Output of a DFT surrogate

With ML-r²SCAN, we obtain for the (170) surface of Ti3RhC in Cmcm a surface energy of 2.2 J/m².

Calculations on the (010) surface of Zn3CuSn3Bi6N3 in Cm with ML-r2SCAN+rVV10 yield a surface energy of 0.6 J/m².